Machine-learning estimates for known or invented materials (not first-principles results)

formula	space group	functional	result
Os₂PtCu₃	P4mm	ML-r2SCAN meta-GGA	ρλ 10.7 ×10⁻¹⁶ Ω m²
LiNpWO₄(SO₄)	C2	ML-r2SCAN shifted to the HSE06 gap	optical constant n at 589 nm 1.97
YScAl₂₀Fe₄	Cmcm	ML-r2SCAN meta-GGA	maximum local spin magnetic moment μ_spin within a sphere 0.90 Bohr magnetons
Hf4Ti2Te3Se	R3m	ML-r2SCAN meta-GGA	electronic density of states at the Fermi level N(E_F) 0.353 per eV per atom
Sc₃Zr₂Cu	P4/mmm	ML-r2SCAN meta-GGA	elastic constant C13 58 GPa
Hf(SO4)2	P-3m1	ML-r2SCAN + SOC	valence-band linear Rashba/Dresselhaus spin-splitting coefficient 0.0000 eV Å
N₇H₅O₂I	P2₁	ML-r2SCAN+rVV10	elastic constant C12 14 GPa
NaCa₂₁Y₁₄Au₂₉	Immm	ML-r2SCAN meta-GGA	Young's modulus 58 GPa
Ba₂AgPd₅	Cmcm	ML-r2SCAN meta-GGA	perceptual lightness L* 74.6
BeSe	F-43m	ML-r2SCAN+rVV10	minimal lattice thermal conductivity (k_min) 1.13 W/m-K
Sc4Hf3Cu	I4/mmm	ML-r2SCAN meta-GGA	interband imaginary permittivity ε″ at 3 eV 10.9
Si₁₂WGe₃	Pmmm	ML-r2SCAN meta-GGA	plasmonic figure of merit −ε′/ε″ at 633 nm 0.05